Estimates, from a fitted model

ML-estimated E_g [eV]:
Al0.81Ga1.19O3 (C2/m) | 5.5
Na2Mg3Si2S8 | 4.1
Si0.3Ge0.7O2 | 5.9
BaNd2Hg4Te3S5 | 1.6
Cs2Ag0.97Cu0.03I3 | 3.7
ordered Ba0.5Ca0.5MoO4 | 4.4
CoSbO | 0.73
K2FeSi3Se8 | 2.1
Na2CdSn2S6 | 2.6
K2Mn2Se2O11 | 1.9
Si0.06Te0.94SrO3 | 3.8
In2Ag2GeTe6 | 0.9
Cs2Pt(IBr2)2 (I4/mmm) | 1.5
Ca2B(NbO4)3 | 3.9
Tl2SeBr6 | 2.0
Ga3BiSeI9Br | 2.1
LiBiGe2Se6 | 1.3
GdNdO3 (Pnma) | 5.4
Dy2.4Tb0.6In0.5SiS7 | 2.5
ZnSe0.66O0.34 | 2.3
Al0.85Sc0.15N | 5.3
Cu2.95Ni0.05O0.396F | 1.9
Tb4MgH2O8 | 5.0
Cu2.85NO0.15 | 1.4